{"compound": "RbYCdS3", "space_group": "Cmcm", "method": "ML-r²SCAN", "zero point energy [meV/atom]": 30.0}
{"compound": "Au₂BaGeSeS₃", "space_group": "P1, #1", "method": "ML-r²SCAN+rVV10", "zero point energy [meV/atom]": 30.5}
{"compound": "Na₁₄P₂O₃N₆", "space_group": "P3̄, #147", "method": "ML-r²SCAN", "zero point energy [meV/atom]": 58.7}
{"compound": "BaTeF", "space_group": "C2/m, #12", "method": "ML-r²SCAN+rVV10", "zero point energy [meV/atom]": 24.0}
{"compound": "cesium thorate", "space_group": "Pnma, #62", "method": "ML-r²SCAN", "zero point energy [meV/atom]": 36.5}
{"compound": "sodium barium ruthenium hydride (NaBaRuH₆)", "space_group": "F4̄3m, #216", "method": "ML-r²SCAN", "zero point energy [meV/atom]": 138}
{"compound": "zinc molybdenum oxide (ZnMoO₃)", "space_group": "P2₁/c, #14", "method": "ML-r²SCAN", "zero point energy [meV/atom]": 63.9}
{"compound": "strontium niobium aluminum nitride (Sr₃Nb₃Al₂N₉)", "space_group": "Pmn2₁, #31", "method": "ML-r²SCAN", "zero point energy [meV/atom]": 70.7}
{"compound": "Mg3S2", "space_group": "R-3m", "method": "ML-r²SCAN", "zero point energy [meV/atom]": 41.1}
{"compound": "Ba5Dy8Zn4O21", "space_group": "I4/m", "method": "ML-r²SCAN", "zero point energy [meV/atom]": 50.4}
{"compound": "silver cobalt selenide (AgCoSe₂)", "space_group": "R3̄m, #166", "method": "ML-r²SCAN", "zero point energy [meV/atom]": 31.5}
{"compound": "La2MgS4", "space_group": "I-42d", "method": "ML-r²SCAN+rVV10", "zero point energy [meV/atom]": 34.4}
{"compound": "MnTaO3", "space_group": "C2/m", "method": "ML-r²SCAN", "zero point energy [meV/atom]": 62.4}
{"compound": "MnFeGaO4", "space_group": "Imma", "method": "ML-r²SCAN+U", "zero point energy [meV/atom]": 65.1}
{"compound": "Ag3Li3Lu2F12", "space_group": "Ia-3d", "method": "ML-r²SCAN", "zero point energy [meV/atom]": 46.2}
{"compound": "ZnMgGe₂As₄", "space_group": "I4̄, #82", "method": "ML-r²SCAN", "zero point energy [meV/atom]": 34.0}
{"compound": "Sr₆HoScAl₆O₁₈", "space_group": "R3̄, #148", "method": "ML-r²SCAN", "zero point energy [meV/atom]": 69.7}
{"compound": "Bi₂ErO₄F", "space_group": "P4/mmm, #123", "method": "ML-r²SCAN", "zero point energy [meV/atom]": 49.1}
{"compound": "copper chromium oxide (Cu₃CrO₇)", "space_group": "Cm, #8", "method": "ML-r²SCAN+U", "zero point energy [meV/atom]": 70.8}
{"compound": "CaRh2Al9", "space_group": "P6/mmm", "method": "ML-r²SCAN", "zero point energy [meV/atom]": 43.6}
{"compound": "NaPF6", "space_group": "R-3", "method": "ML-r²SCAN", "zero point energy [meV/atom]": 72.0}
{"compound": "ZnMgAs₄O₈", "space_group": "P1, #1", "method": "ML-r²SCAN", "zero point energy [meV/atom]": 64.5}
{"compound": "calcium molybdenum oxide (Ca₃MoO₆)", "space_group": "R3̄, #148", "method": "ML-r²SCAN", "zero point energy [meV/atom]": 64.5}
{"compound": "calcium arsenide", "space_group": "Ia3̄, #206", "method": "ML-r²SCAN", "zero point energy [meV/atom]": 28.4}